Estimated by a model fitted to DFT

Task: estimate the ML-r2SCAN result for Ta(Al) diffusing via V(Al) [-1] in Al2O3 (corundum).
Answer: migration enthalpy 2.74 eV

Task: estimate the ML-estimated r2SCAN result for Sb_int with charge +1 in monoclinic ZrO2.
Answer: kinetic barrier to long-range diffusion 2.28 eV

Q: What does estimated HSE06 give for interstitial Ta atoms carrying total charge +3 in SnO (tetragonal)?
A: The diffusion barrier is 1.23 eV.

Task: estimate the estimated r2SCAN result for migration of interstitial Br in HfO2 (space group Pca21) (polar orthorhombic, charge +3).
Answer: hopping barrier for long-range diffusion 1.63 eV

Q: What does estimated HSE06 give for interstitial Mn atoms [0] in HfZrO4 (ordered ferroelectric)?
A: The migration barrier is 1.69 eV.

Task: estimate the ML-predicted r2SCAN result for vacancy-assisted Ba on Ti sites (with V_Ti) in TiN (space group Fm-3m) (rock-salt).
Answer: migration barrier 4.15 eV

Task: estimate the ML-estimated HSE06 result for Ge migration by the interstitial mechanism in GaSb (space group F-43m) (zinc-blende, charge +2).
Answer: rate-limiting migration barrier 1.21 eV

Q: What does surrogate DFT-HSE06 give for C-vacancy-assisted migration of C-site vanadium in 4H-silicon carbide (singly negative)?
A: The migration barrier is 4.68 eV.

Q: What does ML-estimated r2SCAN give for Cd in interstitial configuration with charge +2 in orthorhombic YF3?
A: The migration barrier is 1.43 eV.

Q: What does ML-r2SCAN give for Cu substituting Ga and migrating via a Ga vacancy in charge state -5 in GaP (space group F-43m) (zinc-blende)?
A: The migration enthalpy is 1.94 eV.

Q: What does surrogate r2SCAN give for S on the O site paired with a O vacancy in the -2 charge state in BeO (space group P63mc) (wurtzite)?
A: The migration barrier is 5.64 eV.

Q: What does surrogate r2SCAN give for Ni migration by the vacancy mechanism in AlN (space group P63mc) (wurtzite, on Al's site, paired with a vacancy of Al, charge -2)?
A: The migration enthalpy is 2.57 eV.

Q: What does surrogate r2SCAN give for diffusing Al interstitials [+3] in ZnTe (space group F-43m) (zinc-blende)?
A: The diffusion barrier is 1.07 eV.

Q: What does ML-predicted r2SCAN give for Au_int carrying total charge 0 in Si2N2O (space group Cmc21) (orthorhombic)?
A: The migration barrier is 0.52 eV.

Task: estimate the surrogate r2SCAN result for interstitially diffusing Hf [+4] in bixbyite Y2O3.
Answer: migration enthalpy 2.05 eV

Q: What does ML-DFT-HSE06 give for interstitial vanadium diffusion in CaF2 (calcium difluoride) (space group Fm-3m, #225) (fluorite-type, charge state +2)?
A: The migration barrier is 2.37 eV.

Task: estimate the surrogate r2SCAN result for interstitial H atoms, q = -1 in Ga2O3 (β-phase).
Answer: migration barrier 0.69 eV

Q: What does estimated HSE06 give for the +1 state of interstitially diffusing I in rutile GeO2?
A: The rate-limiting migration barrier is 0.87 eV.

Task: estimate the ML-HSE06 result for silicon hopping via vacancies in ZnSe (space group F-43m) (zinc-blende, on Zn's site, paired with a vacancy of Zn, charge 0).
Answer: diffusion barrier 1.96 eV

Task: estimate the estimated r2SCAN result for the -2 state of Ni_Al–V_Al pair in AlAs (zinc-blende).
Answer: rate-limiting migration barrier 2.03 eV

Q: What does surrogate HSE06 give for diffusing Fe interstitials [+2] in Si (space group Fd-3m) (diamond-cubic)?
A: The rate-limiting migration barrier is 0.82 eV.

Task: estimate the surrogate HSE06 result for the Mn interstitial with charge 0 in TiO2 (space group P42/mnm) (rutile).
Answer: migration barrier 0.81 eV

Q: What does ML-HSE06 give for vacancy-assisted N on Te sites (with V_Te) with charge 0 in zinc-blende CdTe?
A: The rate-limiting migration barrier is 1.78 eV.

Task: estimate the ML-estimated r2SCAN result for Zr_Si–V_Si pair in TiSi2 (C54).
Answer: long-range migration barrier 1.59 eV